Surrogate-model predictions

When the Nb_Hf-W_Hf pair in HfO2 (Pca21) is calculated with ML-predicted HSE06 (remark: shallow levels aren't counted), the transition level above valence band (-2/-3) is 5.22 eV.
When a Mg atom occupying a Zr site next to a Co atom at an interstitial site in monoclinic ZrO2 (P21/c) is calculated with estimated HSE06 (remark: shallow levels aren't counted), the transition level above valence band (+3/+1) is 0.67 eV.
When the 1NN complex of Zr on the Al sublattice with a single Cu interstitial in α-Al2O3 (R-3c) is calculated with estimated HSE06 (remark: shallow levels aren't counted), the position of the +4/+3 level above the VBM is 0.38 eV.